Approximate values: calculated results with some random noise added.

Approximate HSE06 | a vacant Ga site neighboring a Mn dopant on a Ga site (VGa–MnGa) in wurtzite GaN (#186) | association energy for neutral defects (isolated defects minus complex) | about 1.0 eV
The entry for a Ta dopant on a Zr site neighboring a Sr dopant on a Zr site (TaZr–SrZr) in m-ZrO2 (remark: the host may rearrange around Sr_Zr(0)) records the approximate HSE06 association energy for neutral defects (isolated defects minus complex) as about 3.34 eV.
The approximate HSE06 prediction for the association energy for neutral defects (isolated defects minus complex) of F on S's site next to interstitial H in 2H-MoS2 (P63/mmc) is about 1.02 eV.
For Sb on Si's site next to interstitial Si in diamond cubic Si (Fd-3m), the association energy for neutral defects (isolated defects minus complex) expected from approximate HSE06 is 0.05 eV.
Estimated association energy for neutral defects (isolated defects minus complex) for a vacancy of Si next to interstitial H in ZrSiO4 (I41/amd) (remark: the host may rearrange around v_Si–H_i(0); v_Si(0) can rearrange into a lower defect; the host may rearrange around v_Si(0); v_Si can rearrange into a lower defect) (approximate HSE06): 6.2 eV.
If you need the association energy for neutral defects (isolated defects minus complex) for a silicon–carbon divacancy (VSi–VC) in 4H-SiC (remark: v_Si can rearrange into a lower defect), approximate HSE06 gives 4.25 eV.
The association energy for neutral defects (isolated defects minus complex) obtained with approximate HSE06 for an Y dopant on a Zr site neighboring a F dopant on an O site (YZr–FO) in baddeleyite (ZrO2) is 5.00 eV.
